amorphous Ir41B26Ge26P7 oxide
functional: ML-r2SCAN+rVV10
remark: a learned potential made the glass
mean number of nearest neighbours around a cation: 4.26

amorphous Al16Zr12.3Ga7.1Ti1.9O62.8
functional: ML-r2SCAN+rVV10
remark: a learned potential made the glass
mean number of nearest neighbours around a cation: 5.26

amorphous Nb40La37Fe23 oxide
functional: ML-r2SCAN+rVV10
remark: a learned potential made the glass
mean number of nearest neighbours around a cation: 6.23

amorphous Al12.5Ti10.3Y8.5Si5.5O63.2
functional: ML-r2SCAN+rVV10
remark: a learned potential made the glass
mean number of nearest neighbours around a cation: 5.24

amorphous In21Si8.1Hf7.7O63.2
functional: ML-r2SCAN+rVV10
remark: a learned potential made the glass
mean number of nearest neighbours around a cation: 5.39

amorphous B–La–O–N (32.6 at.% B, 14 at.% La, 20.9 at.% O and 32.6 at.% N)
functional: ML-r2SCAN+rVV10
remark: a learned potential made the glass
mean number of nearest neighbours around a cation: 4.25

amorphous Y–Si–B–O–N (19.1 at.% Y, 16.6 at.% Si, 6.8 at.% B, 28.8 at.% O and 28.8 at.% N)
functional: ML-r2SCAN+rVV10
remark: a learned potential made the glass
mean number of nearest neighbours around a cation: 4.86

amorphous Lu78Co19Ti3 oxide
functional: ML-r2SCAN+rVV10
remark: a learned potential made the glass
mean number of nearest neighbours around a cation: 5.76